Estimated by a model fitted to DFT

| Formula | Functional | Remark | Result |
|---|---|---|---|
| Ba3SiO5(001) [I4/mcm]/ZrO2(001) [P42/nmc] stack | estimated r²SCAN+rVV10 | - | work of interfacial separation 1.3 J/m^2 |
| Pb(111) on YAlO3(100) (orthorhombic perovskite structure) | estimated r²SCAN+rVV10 | this method failed a lab check: a work of adhesion's change between two substrates | work of separation (WoS) 0.6 J/m^2 |